Estimates, from a fitted model

# ML-estimated band gap energy [electron volts]; ML-estimated formation enthalpy [eV/atom]; ML-estimated incompressibility [GPa]; ML-estimated Debye temperature [K]; ML-estimated hardness [GPa]
Tl1.4K0.6PtSe2 is 0.87 -0.55 30.7 138 0.96
CuAl0.6Cr0.4S2 (I-42d) is 1.91 -0.9 83 323 3.73
Zn0.88Al0.12O is 3.54 -2.0 145 451 5.9
I0.97Cl0.03 is 1.24 -0.04 8.3 101 0.376
MnZn2FeO6 is 1.60 -1.7 188 504 9.5
NaAs(PSe3)2 is 1.99 -0.37 20.4 171 1.27
Ge0.8Si0.2S2 is 3.37 -0.54 24.8 264 2.89
Ba3V2(SO4)4 is 2.58 -2.3 48.4 330 3.61
Na6MoN4 is 2.32 -0.43 49.1 399 3.08
Cd0.96Mn0.04O is 2.45 -1.4 149 340 3.99
NiO0.94F0.06 is 3.84 -1.3 188 587 6.0
BaGeN2 is 3.27 -0.75 102 344 7.6
Cs3Bi1.89Sb0.11Cl9 (P321) is 3.04 -1.6 13.1 139 0.62
CeTiO3 is 0.74 -3.6 163 473 9.5
Tm0.19Er0.81VO4 is 3.67 -3.2 137 420 6.8
K2Nd2Ge3O10 is 4.58 -2.6 87 413 6.3